| Formula | Space group | Case | Theory | Remark | Result |
|---|---|---|---|---|---|
| (001) Hf12CuSi2Mo2 surface | P2/c | - | ML-r²SCAN | - | vacuum work function 3.64 eV |
| non-crystalline HfSrBaOxNy (Hf:Sr:Ba = 53:40:7, O:N = 93:7) | - | - | ML-r2SCAN+rVV10 | a learned potential made the glass | formation energy per atom -3.38 eV per atom |
| RaF2 | Pnma | - | ML-HSE06 | - | predicted band gap Eg 8.41 eV |
| KLiLaTaO5 | Pmn2_1 | - | ML-HSE06 | - | predicted band gap Eg 5.06 eV |
| Mg2Co5Si4TeO18 | P-1 | - | ML-r2SCAN+U | - | ΔEf -2.23 eV per atom |
| Mg3Zr2O5(OH)4 | P6_3cm | - | ML-r2SCAN+rVV10 | without LO-TO splitting | highest phonon wavenumber at q = 0 (without LO–TO splitting) 3775 cm⁻¹ |
| Ta4GaSiSe9 | F-43m | - | ML-r²SCAN | - | incompressibility 76 GPa |
| non-crystalline SiYLaOxNy (Si:Y:La = 68:19:13, O:N = 82:18) | - | - | ML-HSE06 | a learned potential made the glass | predicted energy gap including band tails 4.77 eV |
| Sr2PdSb2 | C2/m | (20-1) surface | ML-r2SCAN+rVV10 | - | surface energy per unit area 0.58 J m-2 |
| Sc2S3 | Fddd | Li_{i} defect, defect formation energy minimized over growth conditions | ML-r2SCAN with HSE06 band edges | further charges may be stable | defect formation energy at mid-gap -0.93 eV |
| SrCa2CdO4 | R-3m | V_{O}[0] defect, O-rich growth conditions | ML-r²SCAN | - | E_f 5.22 eV |
| Sr5Ca2Zn | Pbam | (110) surface | ML-r²SCAN | - | vacuum work function 2.65 eV |
| Na2HgSnTe4 | I-4 | - | ML-r²SCAN | - | predicted band gap Eg 1.23 eV |
| bilayer CrTe2 | - | - | ML-r2SCAN+rVV10 | this method failed a lab check | reversible work of separation per unit interface area 0.509 J m-2 |
| Al0.5Ga0.5Sb/InAs0.9375Sb0.0625 on GaSb(001) | - | - | ML-HSE06 with spin–orbit coupling | this method failed a lab check | VBO (first layer relative to the second layer) 0.31 eV |
| K4Os2OI10 | I4/mmm | - | ML-r2SCAN+rVV10 | - | effective mass of a hole (m*h) 1.02 m0 |
| RbFeI3 | P21/c | (10-2) surface | ML-r2SCAN+rVV10 | - | surface energy per unit area 0.18 J m-2 |
| Ti21Hf28C34 | R3 | - | ML-r²SCAN | - | modulus of rigidity 134 GPa |
| BaCu2GeSe4 | P3_121 | H_{i} defect, defect formation energy minimized over growth conditions | ML-r2SCAN+rVV10 with HSE06 band edges | further charges may be stable | defect formation energy at mid-gap 1.70 eV |
| KBa4Sb3O | I4/mcm | - | ML-r²SCAN | - | modulus of rigidity 18.5 GPa |
| Ca2LaPaO6 | P-1 | (1-12) surface | ML-r²SCAN | - | ionization potential 5.24 eV |
| bilayer OCoNi3 | - | - | ML-r2SCAN+rVV10 | this method failed a lab check | reversible work of separation per unit interface area 0.422 J m-2 |
| AlSb/AlSb on InP(001) | - | - | ML-HSE06 with spin–orbit coupling | this method failed a lab check | VBO (first layer relative to the second layer) 0.01 eV |
| GeSe3 | P-421m | I on Se's site | ML-HSE06 | further charges may be stable | (+/0) charge transition level above the VBM 1.06 eV |
| non-crystalline Al0.75Hf0.19La0.06O1.595 | - | - | ML-r2SCAN+rVV10 | a learned potential made the glass | density ρ 4.90 g cm⁻³ |
| Hf2Si(001)/BaB2Se6(001) stack | - | - | ML-r2SCAN+rVV10 with HSE06 band edges | this method failed a lab check | electron barrier height 1.10 eV |
| Ta2NbVRh8 | P2_13 | - | ML-r²SCAN | - | modulus of rigidity 114 GPa |
| a-Sm2O3 on SiGe | - | - | ML-r2SCAN with hybrid band edges | a learned potential made the glass; this method failed a lab check; 4f levels left out | CBO (insulator relative to the semiconductor) 1.77 eV |
| ZrMg | Pm-3m | - | ML-r²SCAN | - | predicted band gap Eg 0.00 eV |
| Ca2SnSe3 | P-3m1 | - | ML-HSE06 | - | predicted band gap Eg 1.87 eV |
| PbAl4O7 | C2/c | - | ML-r²SCAN | - | ΔEf -2.97 eV per atom |
| (0001) Ce6TeS surface | P-31c | - | ML-r²SCAN | - | vacuum work function 3.35 eV |